These calculated values have been blurred a little, so none is exact

monoclinic HfO₂ [P2₁/c], substitutional scandium on the hafnium site next to an interstitial copper atom by approximate HSE06 -> transition level above valence band (0/-2) 4.62 eV